# Surrogate-model predictions for materials that may not exist

tetragonal PdIrBa₂O₆ [No. 139]
functional: ML-r²SCAN+U
splitting between the lowest CB and the next like-spin CB: 0.07 eV

NiSc6Br10 [P-1]
functional: ML-r²SCAN+rVV10
splitting between the lowest CB and the next like-spin CB: 0.04 eV

hexagonal Nb₇Cu₃O₁₉ [No. 176]
functional: ML-r²SCAN+U
splitting between the lowest CB and the next like-spin CB: 0.03 eV

cubic NiCdCs₂F₆ [No. 225]
functional: ML-r²SCAN+U
splitting between the lowest CB and the next like-spin CB: 0.55 eV

trigonal InScCu₂O₄ [No. 164]
functional: ML-r2SCAN
splitting between the lowest CB and the next like-spin CB: 1.01 eV

monoclinic MoGa₂MnO₆ [No. 15]
functional: ML-r²SCAN+U
splitting between the lowest CB and the next like-spin CB: 0.17 eV

rhombohedral NiRhAsO₄ [No. 148]
functional: ML-r²SCAN+U
splitting between the lowest CB and the next like-spin CB: 0.06 eV

cubic MnPbCs₂Cl₆ [No. 225]
functional: ML-r²SCAN+U+rVV10
splitting between the lowest CB and the next like-spin CB: 0.25 eV

monoclinic Pt₂Pd₃Cr₆Tl₃La₂O₂₄ [No. 14]
functional: ML-r2SCAN
splitting between the lowest CB and the next like-spin CB: 0.01 eV

monoclinic CsUP₂O₈ [No. 12]
functional: ML-r²SCAN+U
splitting between the lowest CB and the next like-spin CB: 0.05 eV

monoclinic FeZnRb₅FrO₅ [No. 8]
functional: ML-r²SCAN+U
splitting between the lowest CB and the next like-spin CB: 0.94 eV

Sr2CaMoO6 [P21/c]
functional: ML-r²SCAN+U
splitting between the lowest CB and the next like-spin CB: 0.04 eV

rhombohedral Ni₂Se₃O₁₂ [No. 148]
functional: ML-r²SCAN+U
splitting between the lowest CB and the next like-spin CB: 0.02 eV

CuAlMo2O8 [C2/c]
functional: ML-r2SCAN
splitting between the lowest CB and the next like-spin CB: 0.04 eV

triclinic ordered KMg₀.₅Cd₀.₅CrCl₆ [No. 1]
functional: ML-r²SCAN+U+rVV10
splitting between the lowest CB and the next like-spin CB: 0.02 eV

monoclinic MnCaCl₆ [No. 5]
functional: ML-r²SCAN+U+rVV10
splitting between the lowest CB and the next like-spin CB: 0.09 eV